Approximate values: calculated results with some random noise added.

Approximate r²SCAN with hybrid band edges predicts the valence band discontinuity (barrier for holes) for amorphous Ge0.6Al0.4O1.1N0.47 on monolayer WS2 (remark: a learned potential made the glass; this method failed its lab check) to be about 2.6 eV.
For a system consisting of B on Ga's site next to Be on Ga's site in wurtzite GaN (P63mc), the approximate HSE06 pair binding energy for neutral pair from neutral constituents (positive means attraction) is about 0.09 eV.
According to approximate r²SCAN, the (−3/−2) CTL above the VBM for a silicon–scandium defect pair (Si_Hf–Sc_Hf) in monoclinic hafnium oxide (remark: some electrons of Sc_Hf–Si_Hf(-3) may be the host's own) equals about 4.42 eV.
Note that the approximate r²SCAN+rVV10 with HSE06 band edges conduction band offset of BaTiO₃ with respect to GaAs for the orthorhombic BaTiO₃(010)/cubic GaAs(110) interface is about -1.59 eV.
The E_m (3D) for Moᵢ diffusion in bixbyite scandium oxide (q = +2, unpaired electrons: 2), according to approximate HSE06, is 2.31 eV.
The value we adopt for the approximate r²SCAN E_m (3D) of Laᵢ diffusion in aluminum arsenide (q = +3) (remark: In r2SCAN a form with the displaced host atom further from the guest, or the host further rearranged, lies up to 0.2 eV below the lowest compact form) is 0.38 eV.
